Crystal  Symmetry  Theory  Result
W4S9O3  P63/mmc  ML-r²SCAN  mean sound speed 2.00 km/s
Rb<sub>2</sub>PbHfS<sub>4</sub>  C2/c  ML-r²SCAN + SOC  valence spin splitting 0.00 meV
ScPd<sub>4</sub>  Immm  ML-r²SCAN  rms Fermi velocity 4.53 ×10⁵ m/s
potassium selenide  Fm-3m  ML-r²SCAN  electron density of states mass 0.35 m_e